Surrogate-model predictions

formula	method	remark	work of separation [J/m²]
CsCl-type NdCd (100) deposited on trigonal AgScSe<sub>2</sub> (10-14)	ML-predicted r2SCAN+rVV10	this method failed a lab check: work of separation	2.07
orthorhombic Hf<sub>3</sub>AlN (010) deposited on cubic HoTl (111)	ML-predicted r2SCAN+rVV10	-	3
Pm-3n Nb3Sn(111) on Pm-3m AuZn(111)	ML-predicted r2SCAN+rVV10	-	3.64
L12 CuAu<sub>3</sub> (100) deposited on orthorhombic potassium peroxide (111)	ML-predicted r2SCAN+rVV10	this method failed a lab check: work of separation	0.59
cobalt aluminide (110)/YB-terminated yttrium diboride (11−21) (aluminium diboride structure)	ML-predicted r2SCAN+rVV10	this method has passed no lab check, and failed one on pairs that react	3.39
hexagonal hafnium (0001) deposited on bcc niobium (110)	ML-predicted r2SCAN+rVV10	-	4.13
Fm-3m Co2MnGa(100) on Fd-3m LaRu2(111)	ML-predicted r2SCAN+rVV10	-	3.38
I41/amd Zr9S2(001) on Cmcm Nb2B3(010)	ML-predicted r2SCAN+rVV10	-	4.06
cubic ruthenium aluminide (100) deposited on A15 Nb<sub>3</sub>Au (100)	ML-predicted r2SCAN+rVV10	-	5.52
orthorhombic distrontium germanide (001) deposited on hexagonal aluminum nitride (10-10)	ML-predicted r2SCAN+rVV10	-	1.34
hexagonal hafnium (10-11) deposited on trigonal discandium carbide (0001)	ML-predicted r2SCAN+rVV10	-	2.84
trigonal SrZn<sub>2</sub>P<sub>2</sub> (0001) deposited on rock-salt terbium nitride (100)	ML-predicted r2SCAN+rVV10	-	1.14
hexagonal scandium diboride (10-11) deposited on tetragonal copper indium diselenide (101)	ML-predicted r2SCAN+rVV10	this method failed a lab check: work of separation	1.87
cubic Ca<sub>3</sub>BiN (100) deposited on orthorhombic yttrium fluoride (010)	ML-predicted r2SCAN+rVV10	-	0.62
R-3m HgIn(10-14) on P6/mmm LaGa2(10-12)	ML-predicted r2SCAN+rVV10	-	1.89
Fm-3m Rh2P(100) on Pm-3m YAg(110)	ML-predicted r2SCAN+rVV10	-	4.06
hcp osmium (0001) deposited on rock-salt neodymium monosulfide (100)	ML-predicted r2SCAN+rVV10	-	2.42
cubic NiMnSb (100) deposited on cubic tantalum nitride (100)	ML-predicted r2SCAN+rVV10	-	2.28
hexagonal titanium diboride (10-12) deposited on hexagonal Ru<sub>2</sub>B<sub>3</sub> (10-10)	ML-predicted r2SCAN+rVV10	-	4.89
cubic hafnium carbide (100) deposited on half-Heusler LiAlGe (110)	ML-predicted r2SCAN+rVV10	this method failed a lab check: work of separation	1.4
Pna21 MgGeN2(010) on I4/mcm AgAuF4(100)	ML-predicted r2SCAN+rVV10	-	1.84
orthorhombic scandium monogermanide (111) deposited on C15 HfMo<sub>2</sub> (100)	ML-predicted r2SCAN+rVV10	-	3.54
cubic lanthanum monoselenide (100) deposited on cubic ZrRh<sub>3</sub> (100)	ML-predicted r2SCAN+rVV10	-	2.79
cubic zirconium carbide (100) deposited on orthorhombic lanthanum ferrite (100)	ML-predicted r2SCAN+rVV10	this method failed a lab check: work of separation	1.27
bcc tungsten (110) deposited on orthorhombic zinc silicon nitride (010)	ML-predicted r2SCAN+rVV10	this method failed a lab check: work of separation	2.95
cubic lanthanum monosulfide (100) deposited on trigonal titanium diselenide (0001)	ML-predicted r2SCAN+rVV10	-	1.58
C15 YNi<sub>2</sub> (100) deposited on tetragonal ditungsten boride (001)	ML-predicted r2SCAN+rVV10	-	4.51
cubic MgAg (100) deposited on cubic magnesium ditelluride (100)	ML-predicted r2SCAN+rVV10	this method failed a lab check: work of separation	1.49
rhombohedral Bi<sub>3</sub>Se<sub>4</sub> (0001) deposited on tetragonal tungsten disilicide (110)	ML-predicted r2SCAN+rVV10	-	1.47
molybdenum (110)/BaO-terminated barium stannate (001) (cubic perovskite structure)	ML-predicted r2SCAN+rVV10	this method failed a lab check: a work of adhesion's change between two substrates	1.07
monoclinic molybdenum dioxide (10-1) deposited on body-centered tetragonal indium (101)	ML-predicted r2SCAN+rVV10	-	0.84
P21/c Pt5Se4(001) on P-4m2 InGaP2(100) [zincblende (110)]	ML-predicted r2SCAN+rVV10	this method failed a lab check: work of separation	0.84